Estimated by a model fitted to DFT

PbBr2(001) grown on GaAs(111)A by ML-predicted r²SCAN+rVV10 → work of separation 0.35 J/m²
Nb3Au(100) grown on FeP2(101) by ML-predicted r²SCAN+rVV10 (remark: this method failed a lab check: work of separation) → work of separation 4 J/m²
Fm-3m Al(110) on Pm-3m RbAu(100) by ML-predicted r²SCAN+rVV10 (remark: this method failed a lab check: work of separation) → work of separation 1.54 J/m²
Y5Si3(10-10) grown on PdCoO2(01-12) by ML-predicted r²SCAN+rVV10 → work of separation 3.33 J/m²
Pnma GdScO3(100) on Pnma CaTiO3(010) by ML-predicted r²SCAN+rVV10 → work of separation 1.74 J/m²
P4/mmm CoPt(001) on I-42d MgSiAs2(101) by ML-predicted r²SCAN+rVV10 (remark: this method failed a lab check: work of separation) → work of separation 3.13 J/m²
B-terminated NbB2(0001)/Ca(001) interface by ML-predicted r²SCAN+rVV10 (remark: this method has passed no lab check, and failed one on pairs that react) → work of separation 3.08 J/m²
Fd-3m LaNi2(111) on Fm-3m KCl(110) by ML-predicted r²SCAN+rVV10 (remark: this method failed a lab check: work of separation) → work of separation 0.43 J/m²
Ba2In2O5(100) grown on PbZrO3(001) by ML-predicted r²SCAN+rVV10 → work of separation 2.12 J/m²
PtSi(011)/Mo(110) interface by ML-predicted r²SCAN+rVV10 (remark: this method has passed no lab check, and failed one on pairs that react) → work of separation 3.83 J/m²
MoSi2(001) grown on PtSe2(0001) by ML-predicted r²SCAN+rVV10 → work of separation 0.92 J/m²
Ti2O(0001) grown on HoTl(111) by ML-predicted r²SCAN+rVV10 → work of separation 3.09 J/m²
LaPt2(111) grown on HfW2(111) by ML-predicted r²SCAN+rVV10 → work of separation 4.77 J/m²
VB2(10-11) grown on PdHg(110) by ML-predicted r²SCAN+rVV10 → work of separation 2.22 J/m²
YB2(10-11) grown on GaPO4(0001) by ML-predicted r²SCAN+rVV10 (remark: this method failed a lab check: work of separation) → work of separation 2.68 J/m²
I41/amd LuPO4(110) on R-3 ZnSnF6(01-12) by ML-predicted r²SCAN+rVV10 → work of separation 0.8 J/m²